1. rhombohedral Sc7AlCu8Se8O8 (space group R3m, #160): ML-r2SCAN meta-GGA energy of formation -1.98 eV/atom
2. tetragonal Hf2Te4PPd2 (space group I4/mcm, #140): ML-r2SCAN meta-GGA energy of formation -0.66 eV/atom
3. trigonal manganese niobium vanadium germanide Mn4Nb3VGe4 (space group P-3m1, #164): ML-r2SCAN meta-GGA energy of formation -0.37 eV/atom
4. orthorhombic yttrium gallium palladium phosphide YGaPdP2 (space group Cmme, #67): ML-r2SCAN meta-GGA energy of formation -0.91 eV/atom
5. monoclinic intermetallic Th2Ga2NiPd (space group C2, #5): ML-r2SCANh energy of formation -0.77 eV/atom
6. orthorhombic calcium zinc sulfide CaZnS2 (space group Pna2_1, #33): ML-r2SCAN+rVV10 energy of formation -1.55 eV/atom
7. orthorhombic magnesium zinc germanide Mg2ZnGe2 (space group Ibam, #72): ML-r2SCAN+rVV10 energy of formation -0.07 eV/atom
8. trigonal intermetallic Ta2Os3In (space group P-3m1, #164): ML-r2SCAN meta-GGA energy of formation -0.19 eV/atom
9. tetragonal ScSiAl3 (space group I4mm, #107): ML-r2SCAN meta-GGA energy of formation -0.27 eV/atom
10. tetragonal intermetallic Ti5NbZn4 (space group P4/mmm, #123): ML-r2SCAN meta-GGA energy of formation -0.17 eV/atom
11. triclinic lanthanum scandium iridium oxide La8Sc7IrO24 (space group P-1, #2): ML-HSE06 hybrid DFT energy of formation -3.49 eV/atom
12. Ag3SeS (space group Imm2): ML-r2SCAN meta-GGA energy of formation -0.03 eV/atom
13. rhombohedral BaNi2(AsO4)2 (space group R-3, #148): ML-r2SCAN+U energy of formation -1.82 eV/atom
14. tetragonal intermetallic CuAgIn4 (space group I4/mcm, #140): ML-r2SCAN meta-GGA energy of formation -0.01 eV/atom
15. Ca40Mg2Bi3Pd10 (space group R3m): ML-r2SCAN meta-GGA energy of formation -0.43 eV/atom
16. monoclinic intermetallic Cd3Sn2 (space group P2_1/m, #11): ML-r2SCAN+rVV10 energy of formation 0.07 eV/atom
17. monoclinic UAs2O6 (space group C2/m, #12): ML-r2SCAN+D4 energy of formation -2.18 eV/atom
18. monoclinic BAsON2 (space group P2_1, #4): ML-r2SCAN meta-GGA energy of formation -0.81 eV/atom
19. Ca2LaAg4P4Pt (space group I4/mmm): ML-r2SCAN meta-GGA energy of formation -0.81 eV/atom
20. ZrSc2Sb6Pt15 (space group P3m1): ML-r2SCAN meta-GGA energy of formation -0.69 eV/atom
21. Ta2VRu (space group P4/mmm): ML-r2SCAN meta-GGA energy of formation -0.33 eV/atom
22. La2BiTe5 (space group Pnma): ML-r2SCAN+rVV10 energy of formation -1.25 eV/atom
23. orthorhombic lithium aluminum telluride Li5AlTe4 (space group Pmc2_1, #26): ML-r2SCAN meta-GGA energy of formation -1.03 eV/atom
24. trigonal intermetallic Sr5La5Mg8Cu8 (space group P3m1, #156): ML-r2SCAN meta-GGA energy of formation -0.07 eV/atom